Machine-learning estimates (not calculations)

strontium orthosilicate (Sr2SiO4) [Imma]
functional: ML-DFT (r2SCAN)
electron effective mass m*: 0.48 m_e

Sr5SnV36O96 [Pm]
functional: ML-DFT (r2SCAN)
estimated band gap: 1.27 eV

AlAs (110) on top of CaWO4 (001)
functional: ML-r²SCAN+rVV10 with HSE06 band edges
valence band discontinuity ΔEv (positive if higher in AlAs): 3.88 eV

palladium monosilicide (PdSi) [Pnma], (100) slab
functional: ML-DFT (r2SCAN)
work function: 4.84 eV